Output of a DFT surrogate for materials that may not exist:

cubic aluminum arsenide (110) on a monoclinic strontium metasilicate (100) substrate, fit 3
functional: ML-r2SCAN+rVV10 with HSE06 band edges
ΔEv (film relative to the substrate): 3.03 eV

orthorhombic lanthanum indate (110) on a monoclinic arsenic telluride (100) substrate
functional: ML-r2SCAN+rVV10 with HSE06 band edges
ΔEv (film relative to the substrate): -1.92 eV